Estimates, from a fitted model

# ML-estimated Knoop hardness [GPa]; ML-estimated enthalpy of formation [eV/atom]; ML-estimated polycrystalline bulk modulus [gigapascals]
Ta0.97Nb0.03C, 17.6 -0.75 345
AgBS2, 3.70 -0.36 79
EuGdNaS₃, 2.14 -2.18 47.8
Nd₂CoSi₂, 6.8 -0.77 88
NaLuP₂Se₆, 1.85 -0.85 29.8
Hf₀.₉₂Ti₀.₀₈Cu₅Ge₂, 4.99 -0.23 131
N₁₁F₉, 0.65 -0.34 5.1
TmCd₀.₈In₀.₂, 1.45 -0.44 63
H₁₀C₁₃.₉₈O₀.₀₂, 2.15 0.07 8.6
Nb₀.₉₉₄₇Pt₀.₀₀₅₃, 0.87 -0.04 175
Sr₃Y₄O₉, 6.9 -3.60 114
La₁.₇₅Ce₀.₂₅C₃, 7.3 -0.36 91
SnRh3, 3.49 -0.33 215
Mg₃FeTe₄, 1.49 -0.80 35.8
NbCo₂Si₂, 12.2 -0.58 214
Mn2.15Ir5Mo0.08B1.92, 6.7 -0.34 261
Yb₂Cr₄Co₂C₇, 11.6 -0.23 192
In₁₂Se, 0.60 -0.11 39.2
GdSi₂O, 7.2 -1.67 103